ML-r2SCAN with HSE06's shift gives amorphous calcium zinc silicon oxynitride (Zn/(Ca+Zn+Si) = 0.38, Si/(Ca+Zn+Si) = 0.12, N/(N+O) = 0.17) (remark: a learned potential made the glass; this method failed a lab check) a predicted Tauc bandgap Eg of 3.2 eV.

ML-r2SCAN with HSE06's shift gives amorphous In0.28Ge0.23Te0.49 (remark: a learned potential made the glass; this method failed a lab check) a predicted Tauc bandgap Eg of 0.4 eV.